Estimated by a model fitted to DFT

Q: What does estimated r2SCAN+rVV10 give for Nb2B3(010) on top of WC(10-10)?
A: The work of separation W_sep is 5.01 J/m².

Task: estimate the estimated r2SCAN+rVV10 result for Ni2Ge(101) on top of IrO2(100).
Answer: work of separation W_sep 2.32 J/m²

Q: What does estimated r2SCAN+rVV10 give for MnAl(001) on top of ZnSnP2(110) (remark: this method failed a lab check: work of separation)?
A: The work of separation W_sep is 2.27 J/m².

Q: What does estimated r2SCAN+rVV10 give for TaTe2(20-1) on top of Ni2B(211)?
A: The work of separation W_sep is 1.22 J/m².

Task: estimate the estimated r2SCAN+rVV10 result for NiSi(011) on top of Cs2PtC2(11-20) (remark: this method failed a lab check: work of separation).
Answer: work of separation W_sep 1.25 J/m²

Task: estimate the estimated r2SCAN+rVV10 result for F-43m CdTe(110) on R-3m RbDyO2(10-11).
Answer: work of separation W_sep 0.7 J/m²

Task: estimate the estimated r2SCAN+rVV10 result for Zr(10-10) on top of Y3TaO7(110) (remark: this method failed a lab check: work of separation).
Answer: work of separation W_sep 2.3 J/m²

Task: estimate the estimated r2SCAN+rVV10 result for Fd-3m Bi2Ir2O7(100) on Fd-3m La2Sn2O7(100) (remark: this method failed a lab check: work of separation).
Answer: work of separation W_sep 3.16 J/m²

Task: estimate the estimated r2SCAN+rVV10 result for Ag2SeO4(001) on top of 4H SiC(0001)A.
Answer: work of separation W_sep 3.77 J/m²

Q: What does estimated r2SCAN+rVV10 give for FeCo(110) on top of NbP(101)?
A: The work of separation W_sep is 3.99 J/m².

Task: estimate the estimated r2SCAN+rVV10 result for triclinic HfZrO4(101) [baddeleyite (-101)] on top of BeS(100).
Answer: work of separation W_sep 1.84 J/m²

Task: estimate the estimated r2SCAN+rVV10 result for Ru(10-10) on top of NbB2(10-11).
Answer: work of separation W_sep 4.95 J/m²

Q: What does estimated r2SCAN+rVV10 give for HfN(100) on top of ScAl3(110)?
A: The work of separation W_sep is 1.8 J/m².

Q: What does estimated r2SCAN+rVV10 give for Y3Ge4(001) on top of MgAu(100)?
A: The work of separation W_sep is 2.03 J/m².

Task: estimate the estimated r2SCAN+rVV10 result for Fm-3m ZrN(100) on Pm-3m ScAl3(100).
Answer: work of separation W_sep 1.77 J/m²

Task: estimate the estimated r2SCAN+rVV10 result for a film of Ba(110) on Ti-terminated tetragonal perovskite-structured PbTiO3(100) (remark: this method failed a lab check: a work of adhesion's change between two substrates).
Answer: work of separation W_sep 2 J/m²